Output of a DFT surrogate for materials that may not exist (not simulated directly)

With ML-r2SCAN shifted to the HSE06 gap, we obtain for Ti2Pd2GaBi (I-42d) a no(589 nm) of 4.9. Calculations on a thorium vacancy defect (VTh) in rhombohedral Ca6Th21MgZnO50 (R-3) (under the most favorable growth conditions for the defect) with ML-r2SCAN with HSE06 band edges (remark: further charges may be stable) yield a formation energy (charge +1, Fermi level at VBM) of 4.8 eV.